Hf2S3 (I41/a)
functional: ML-DFT (r2SCAN)
Im ε_inter at ħω = 2 eV: 3.56